formula, space group, method, sunlight absorbed by an opaque piece [%]
Ca2Ru2Zn, Immm, ML-DFT (r2SCAN), 45.5
La2PdSi7, P-4m2, ML-DFT (r2SCAN), 36.9
Ba3IrZn, C2/m, ML-DFT (r2SCAN), 51.8
Ba2NdOs6, Imm2, ML-DFT (r2SCAN), 43.1
La6Mg5Bi, Immm, ML-DFT (r2SCAN), 40.3
Cu10Bi2PdS12, P1, ML-DFT (r2SCAN), 61.3
SrLaTiAl, Amm2, ML-DFT (r2SCAN), 42.9
Hf2Cu2Mg, P4/mbm, ML-DFT (r2SCAN), 40.8
Ca3Pt4Sb4, I-43m, ML-DFT (r2SCAN), 51.3
SrTi2Nb, P4/mmm, ML-DFT (r2SCAN), 42.4
In4ScTe2, I41/amd, ML-r2SCAN+rVV10, 41.0
PuTi9Ni3Mo6, P4/mmm, ML-DFT (r2SCAN), 36.2
SrMg2, P63mc, ML-DFT (r2SCAN), 23.8
La2TeRh4Ge3, P-4m2, ML-DFT (r2SCAN), 45.3
LaHf6Nb, Amm2, ML-DFT (r2SCAN), 37.7
Ba4Sr2Zn18Pb3, P4/m, ML-DFT (r2SCAN), 36.5
Sr2Rh3GaSi4, P-4m2, ML-DFT (r2SCAN), 36.0
Sr2Mg3Zn2GaAu2, C2, ML-DFT (r2SCAN), 29.3
Ca7Si3Ni8Sn6, P63/mmc, ML-DFT (r2SCAN), 47.1
LaRhTiN, P4/nmm, ML-DFT (r2SCAN), 49.2
ScHfSb, I4/mmm, ML-DFT (r2SCAN), 49.6
Ca3ZnMg, Cmcm, ML-DFT (r2SCAN), 28.7
Sr2Pt4Si2As, I-4m2, ML-DFT (r2SCAN), 46.1
Ca2Zn5V, Cmcm, ML-DFT (r2SCAN), 34.6